A fitted model's guesses for real and hypothetical materials (not first-principles results):

Within ML-r2SCAN meta-GGA, NbAl2ZnCu4 [C2/m, #12] is found to have a ħω_p of 4.3 eV.
Within ML-r2SCAN meta-GGA, Ca3Mg2Tl4Si4As2 [C2/m, #12] is found to have a B_0 of 43 GPa.